# Estimates from a network trained on simulations for real and hypothetical materials (not first-principles results)

At the ML-DFT (r2SCAN) level, Tl3Ir on top of Al2O3 (remark: a learned potential made the glass) shows an unrelaxed Wad of 0.31 J/m².
According to ML-r²SCAN+U, Sr2CoAsO6 (space group Fm-3m) has a me* of 1.35 m_0.